Formula; Space group; Method; Enthalpy of formation [eV/atom]
rhombohedral ThTePd3S7; R3; ML-r²SCAN+rVV10; -0.7